# Learned estimates of DFT results for real and hypothetical materials (not first-principles results)

According to ML-DFT (r2SCAN), Ni4RhPd4 in I4/mmm has a predicted electronic band gap of 0.00 eV.

At the ML-r2SCAN+rVV10 level, C20H30N2O6P2 in P-1 shows a hole effective mass of 10.0 m_e.

At the ML-GW (G0W0@r2SCAN) level, PbRhF4 in P2_1/c shows a predicted electronic band gap of 2.65 eV.

According to ML-DFT (r2SCAN), a dilute Pt solute in Ga in I41/amd has an enthalpy of dissolution of the solute from its elemental form of -1.04 eV.